Machine-learning estimates, not calculations

Task: estimate the ML-predicted HSE06 result for Be substituting for In and the Zn_In substitutional defect side by side in cubic In2O3 (remark: shallow levels aren't counted).
Answer: transition level above valence band (-1/-2) 1.73 eV

Q: What does estimated r2SCAN give for S on N moving with a neighbouring V_N in charge state 0 in AlN (space group P63mc) (wurtzite)?
A: The migration barrier is 5.13 eV.

Task: estimate the surrogate HSE06 result for C at a site normally held by O immediately neighbouring Nb on the Hf sublattice in hafnon, HfSiO4 (remark: shallow levels aren't counted).
Answer: +3/+1 level below the conduction band minimum 4.81 eV

Q: What does ML-predicted HSE06 give for the Mg-on-Sn substitution immediately neighbouring Hf substituting for Sn in litharge-type SnO?
A: The binding energy evaluated at the valence band's top is 0.08 eV.

Q: What does surrogate HSE06 give for the As_Si-Ga_Si complex in beta-Si3N4?
A: The complex binding energy with E_F at the conduction band's bottom is -1.42 eV.

Task: estimate the ML-estimated HSE06 result for the Fe_Zr-Ga_Zr pair in monoclinic ZrO2 (remark: shallow levels aren't counted).
Answer: transition level for +1/0 relative to the VBM 0.8 eV

Q: What does estimated HSE06 give for a vacancy of C next to interstitial Cr in 4H-SiC (remark: shallow levels aren't counted)?
A: The location of ε(+1/0) above the valence band edge is 1.56 eV.

Q: What does estimated HSE06 give for interstitial Cr next to interstitial Cr in α-Al2O3 (remark: shallow levels aren't counted)?
A: The transition level for +1/0 relative to the VBM is 5.33 eV.

Task: estimate the ML-estimated HSE06 result for a Zr_Hf substitution beside Re at a Hf site in monoclinic HfO2 (remark: shallow levels aren't counted).
Answer: ε(+1/0) above the valence band maximum 3.72 eV

Q: What does surrogate HSE06 give for a Cd atom occupying a Ga site paired with Zn replacing a Ga atom in wurtzite GaN (space group P63mc) (remark: shallow levels aren't counted)?
A: The position of the +1/0 level above the VBM is 0.08 eV.

Task: estimate the ML-r2SCAN result for interstitially diffusing Br [0] in diamond.
Answer: migration energy 5.1 eV

Q: What does estimated HSE06 give for the nearest-neighbour configuration of a single Zr atom replacing Mg and the Nb-on-Mg substitution in MgO (space group Fm-3m) (remark: shallow levels aren't counted)?
A: The +2/+1 charge-state transition energy above the VBM is 4.71 eV.

Q: What does ML-HSE06 give for the Si_O-Fe_i pair in cubic Y2O3?
A: The binding energy (attraction positive) for Si_O(-1) + Fe_i(+1) → Si_O–Fe_i(0) is 1.44 eV.

Q: What does ML-predicted HSE06 give for a nearest-neighbor pair of a Se atom occupying a S site and an Al_Mo substitution in 2H-MoS2 (remark: shallow levels aren't counted)?
A: The -2/-3 thermodynamic level below the CBM is 0.39 eV.

Q: What does ML-estimated HSE06 give for B substituting for Si immediately neighbouring the Li_i defect in silicon?
A: The binding energy (positive if they attract) (between neutral defects) is 1.48 eV.

Q: What does surrogate HSE06 give for a nearest-neighbor pair of a missing O atom and Fe in place of one La atom in A-type La2O3 (remark: shallow levels aren't counted)?
A: The -1/-2 ionization level above the VBM is 4.63 eV.

Task: estimate the ML-estimated HSE06 result for the first-neighbour pair formed by F at an interstitial site and a single Cu atom replacing Zn in zinc-blende ZnS (remark: shallow levels aren't counted).
Answer: CBM-referenced depth of ε(+1/0) 3.25 eV

Q: What does ML-HSE06 give for a Sn_Ga substitution beside niobium at a gallium site in beta-Ga2O3?
A: The association energy for Nb_Ga(0) + Sn_Ga(+1) → Nb_Ga–Sn_Ga(+1) is 0.02 eV.

Q: What does ML-predicted r2SCAN give for interstitial Ta with charge +3 in WS2 (space group P63/mmc) (bulk 2H)?
A: The diffusion barrier is 1.45 eV.

Q: What does ML-HSE06 give for Fe on Ga's site next to Hf on Ga's site in In0.5Ga0.5As, with In and Ga in alternate (001) planes (the real alloy is mostly random) (remark: shallow levels aren't counted)?
A: The thermodynamic charge transition level (+1/0) from the valence band is 0.11 eV.

Task: estimate the ML-estimated HSE06 result for K at an interstitial site with one Te atom in place of a host Ge atom as its nearest neighbour in alpha-Ge.
Answer: binding energy (positive if they attract) (between neutral defects) 0.07 eV

Task: estimate the ML-estimated r2SCAN result for interstitial Cr diffusion in GaAs (space group F-43m) (zinc-blende, charge +2).
Answer: migration barrier 0.73 eV

Task: estimate the ML-HSE06 result for interstitial Mn diffusion in InGaZnO4 (space group P2/m) (ordered crystalline, charge +1).
Answer: migration barrier 0.51 eV

Q: What does ML-HSE06 give for the V_B defect and Sr substituting for B side by side in h-BN (space group P63/mmc)?
A: The energy gain upon Sr_B(+1) + v_B(0) + h⁺ → Sr_B–v_B(+2) is 5.18 eV.

Task: estimate the ML-HSE06 result for Br on O's site next to Sb on Be's site in wurtzite BeO (space group P63mc).
Answer: fixed-charge binding energy (q = -2) 2.33 eV

Task: estimate the ML-predicted HSE06 result for the first-neighbour pair formed by As at a site normally held by Si and the Zn-on-Si substitution in α-quartz SiO2 (space group P3221).
Answer: stabilization energy of the pair in As_Si(+1) + Zn_Si(-2) → As_Si–Zn_Si(-1) 2.43 eV

Task: estimate the estimated HSE06 result for Ag on Ti's site next to Y on Ti's site in tetragonal SrTiO3 (space group I4/mcm).
Answer: complex binding energy for total charge -2 -0.01 eV

Task: estimate the ML-estimated HSE06 result for the C_O substitutional defect adjacent to the Ba_Si substitutional defect in zircon, ZrSiO4.
Answer: binding energy (positive if they attract) (Ba_Si(-1) + C_O(+3) → Ba_Si–C_O(+2)) 5.83 eV

Task: estimate the estimated r2SCAN result for Pd_int carrying total charge +1 in GeO2 (α-quartz).
Answer: long-range migration barrier 0.49 eV

Q: What does estimated r2SCAN give for Re interstitial in charge state +3 in GaSb (zinc-blende)?
A: The hopping barrier for long-range diffusion is 1.17 eV.

Q: What does ML-HSE06 give for Be on Ti's site next to Lu on Ti's site in rutile TiO2 (remark: shallow levels aren't counted)?
A: The E(-1/-3) − E_VBM is 0.96 eV.

Task: estimate the ML-estimated HSE06 result for B on Si's site next to W on Ge's site in SiGe, ordered as zinc blende (the real alloy is random).
Answer: reaction energy gain for B_Si(-1) + W_Ge(+2) → B_Si–W_Ge(+1) 0.79 eV